crystal & symmetry & case & method & remark & result \\
\hline
Na4LiOsO6 & C2/m & - & ML-HSE & without LO-TO splitting & top optical phonon 782 cm⁻¹ \\
Rh(001)/Mo-terminated MoB$_{2}$(0001) (rhombohedral MoB$_{2}$ type) interface & - & - & ML-r²SCAN+rVV10 & this method failed a lab check & work of separation 5.96 J/m² \\
Ca3Cr2O8 & C2 & - & ML-r²SCAN+U & - & shear modulus 39.4 GPa \\
Pnnm CrB4(100) on F-43m GaSb(110) & - & - & ML-r²SCAN+rVV10 with HSE06 band edges & this method failed a lab check & electron barrier 0.50 eV \\
Ge/In$_{0.3125}$Al$_{0.3125}$Ga$_{0.375}$As, strained to Zn$_{0.125}$Mg$_{0.875}$S (110) & - & - & ML-HSE06 with spin–orbit coupling & this method failed a lab check & electron barrier from the first layer into the second 0.06 eV \\
MgNiSe & F-43m & (100) surface & ML-r²SCAN & - & work function 3.72 eV \\
cobalt(IV) oxide (CoO$_{2}$) & P$\bar{3}$1m & - & ML-r²SCAN+U & - & predicted band gap 1.33 eV \\
Ba6AlRh3Au4 & Cc & - & ML-r²SCAN & - & energy of formation -0.60 eV per atom \\